crystal  space group  method  result
monoclinic Fr2LiF3  C2/m  ML-HSE06 hybrid DFT  high-frequency dielectric constant ε_∞ 2.34
monoclinic Ta2NbO8  C2/m  ML-r2SCAN meta-GGA  high-frequency dielectric constant ε_∞ 5.00
triclinic Cs2TeBr2F4  P-1  ML-r2SCAN meta-GGA  high-frequency dielectric constant ε_∞ 2.72
Lu11KNb3ReO28  P1  ML-r2SCAN meta-GGA  clamped-ion permittivity ε_∞ computed with the r2SCAN functional 4.46
ScSb2PSe6  C2  ML-r²SCAN and r²SCAN+rVV10  high-frequency dielectric constant ε_∞ 11.0
Tl2HgGeSe4  I-42m  ML-r²SCAN and r²SCAN+rVV10  high-frequency dielectric constant ε_∞ 9.3
monoclinic InB2AlO6  Cm  ML-r2SCAN meta-GGA  high-frequency dielectric constant ε_∞ 3.17
AlFeCl3F3  C2/c  ML-r²SCAN+U and HSE06  high-frequency dielectric constant ε_∞ 2.85
triclinic NaMg13ScSiO18  P-1  ML-r2SCAN meta-GGA  high-frequency dielectric constant ε_∞ 3.11
hexagonal BiAuO2  P63/mmc  ML-r2SCAN meta-GGA  high-frequency dielectric constant ε_∞ 6.48
cubic Cd2Cr3IrS8  P4332  ML-r2SCAN meta-GGA  high-frequency dielectric constant ε_∞ 8.8
BaSrAgAs  F-43m  ML-r²SCAN and r²SCAN+rVV10  high-frequency dielectric constant ε_∞ 23.2